Calculated results with some random noise added

Within approximate HSE, the Va_C–Va_C pair in 3C-silicon carbide is found to have a (0/+1) thermodynamic transition level above the valence band edge of 1.63 eV.
The Sn_Si–F_i pair in alpha-quartz silicon dioxide was studied in approximate HSE (remark: Sn_Si–F_i can rearrange into a lower defect), where its acceptor ionization energy (-1/0) equals 1.52 eV.
Within approximate HSE, the B_C–Mg_C pair in diamond (carbon) is found to have an acceptor ionization energy (-1/0) of 2.1 eV.
The Zr_Hf–Va_Hf pair in hafnia (HfO2) (space group Pca21, #29) was studied in approximate HSE (remark: Zr_Hf–v_Hf(-4) may not be converged; Zr_Hf–v_Hf can rearrange into a lower defect), where its (-4/-2) thermodynamic transition level above the valence band edge equals 1.73 eV.
The C_O–Hf_Al pair in α-aluminum oxide was studied in approximate HSE (remark: C_O–Hf_Al(+4) may not be converged; the host may rearrange around C_O–Hf_Al(+4)), where its (+3/+4) thermodynamic transition level above the valence band edge equals 2.46 eV.
The N_O–S_O pair in beta-gallium(III) oxide (space group C2/m, #12) was studied in approximate HSE, where its (-1/+1) thermodynamic transition level above the valence band edge equals 3.04 eV.
Within approximate HSE, the C_O–C_O pair in HZO (HfZrO4) (space group Pc, #7) (alloy in an ordered configuration) (remark: the host may rearrange around C_O–C_O(+8); C_O–C_O(+8) may not be converged; the host may rearrange around C_O–C_O(+6); C_O–C_O(+6) may not be converged; a level of C_O–C_O may be missing) is found to have a (+6/+8) thermodynamic transition level above the valence band edge of 1.4 eV.
Within approximate HSE, the Ti_Zr–O_i pair in m-zirconium dioxide (remark: the host may rearrange around Ti_Zr–O_i(-3)) is found to have a (-3/-2) thermodynamic transition level above the valence band edge of 3.81 eV.
The As_N–F_i pair in wurtzite gallium(III) nitride was studied in approximate HSE (remark: the host may rearrange around As_N–F_i(+1); As_N–F_i can rearrange into a lower defect), where its (-1/+1) thermodynamic transition level above the valence band edge equals 1.84 eV.